1. Sr2(BO3)Br in P321, O on Br's site: ML-r2SCAN with HSE06 band edges (remark: further charges may be stable) (+1/0) thermodynamic transition level above the valence band edge 1.0 eV
2. Ag₂HfHgO₄ in I-4, Hg vacancy (V_{Hg}): ML-HSE (remark: further charges may be stable) (+1/0) thermodynamic transition level above the valence band edge 0.3 eV
3. AsMg₃P in P3m1, Si atom occupying a P lattice site (Si_{P}): ML-HSE (remark: further charges may be stable) (+1/0) thermodynamic transition level above the valence band edge 0.2 eV
4. AsIn in F-43m, interstitial H atom (Hᵢ): ML-r2SCAN+rVV10 with HSE06 band edges (remark: further charges may be stable) (+1/0) thermodynamic transition level above the valence band edge 0.4 eV
5. AsCuGa₂Te₂ in I-4m2, vanadium atom occupying a Cu lattice site: ML-HSE (remark: further charges may be stable) (+1/0) thermodynamic transition level above the valence band edge 0.8 eV
6. O₃SrZn₂ in Immm, Al atom occupying a Zn lattice site (Al_{Zn}): ML-HSE (remark: further charges may be stable) (+1/0) thermodynamic transition level above the valence band edge 3.0 eV
7. Ca₂GeMg₂Si in P4mm, Au atom occupying a Ca lattice site (Au_{Ca}): ML-r2SCAN with HSE06 band edges (remark: further charges may be stable) (+1/0) thermodynamic transition level above the valence band edge 0.1 eV
8. Mg2Si in Fm-3m, Mn on Si's site: ML-DD-RSH-CAM (remark: further charges may be stable) (+1/0) thermodynamic transition level above the valence band edge 0.1 eV